a (103)-oriented orthorhombic CuAlSnS$_{4}$ surface (#74) was studied in ML-r²SCAN+rVV10, where its ionization energy equals 5.6 eV.

the Ge–SiGe (Ge fraction 0.1875) heterointerface (substrate: GaAs(110)) was studied in ML-HSE06+SOC (remark: this method failed a lab check), where its ΔE$_{v}$ (Ge relative to Si$_{0.8125}$Ge$_{0.1875}$) equals 0.5 eV.